# Values estimated by a neural network for possibly hypothetical materials

[ML-r2SCAN] Ba3AlZn7Ni3 [P-62m]: electron-phonon resistivity at 300 K = 47 μΩ-cm